The numbers that follow are not calculations or measurements: all are machine-learned estimates of what the specified method would give. Some random noise has been added.

The ML-DFT (r2SCAN) value of the interfacial work of separation (both surfaces relaxed, impurity retained by the one that binds it more strongly) for the interface between Bi(0001) and fluorite-structured CoSi₂(110) containing 3.3 atoms/nm² of S (remark: not checked against measurements) is 0.33 J/m^2.
The ML-hybrid DFT (HSE06) number for the E_bind (isolated defects minus complex) for neutral defects of the silver-boron pair (Ag_{Ge}–B_{Ge}) in diamond-cubic germanium (Fd-3m, No. 227) is 0.1 eV.
Modelling the Co_Ga–Ti_i complex in beta-Ga2O3 with ML-hybrid DFT (HSE06), one finds that the binding energy of the complex (neutral defects, energy released on pairing) is 1.81 eV.
Applied to a vacant site bordered by two B in substitutional positions in silicon (Si) with an interstitial Pt atom attached, ML-hybrid DFT (HSE06) gives the capture energy (drop in energy on adding one neutral interstitial to the neutral cluster) as about 4.30 eV.
Property: relaxed film-substrate work of separation; system: Cu(111)/ilmenite-structured ZnTiO₃(0001) with 9.0e14 F atoms per square centimetre between film and substrate (remark: this method failed a lab check: a work of adhesion's change between two substrates); ML-r2SCAN+rVV10 value: 1.1 J/m^2.
The ML-hybrid DFT (HSE06) functional places the binding energy of the complex (neutral pair from neutral constituents, energy cost of separating the pair) for a C–La defect pair (C_{Hf}–La_{Si}) in zircon-type HfSiO4 at about 1.4 eV.
We consider a substitutional Bi atom at the CaSi/Ge(110) interface (remark: an idealized interface), for which the ML-DFT (r2SCAN) dopant segregation energy is -1.2 eV.
This section concerns a germanium dopant on an yttrium site paired with a fluorine dopant on an oxygen site in C-type Y2O3, whose binding energy Eb (energy cost of separating the pair) for neutral defects in ML-hybrid DFT (HSE06) is 0.6 eV.
If ML-hybrid DFT (HSE06) is used for a missing calcium atom neighboring cobalt at an interstitial site in cubic calcium fluoride, the resulting binding energy of the complex for neutral defects (isolated defects minus complex) is 9.7 eV.
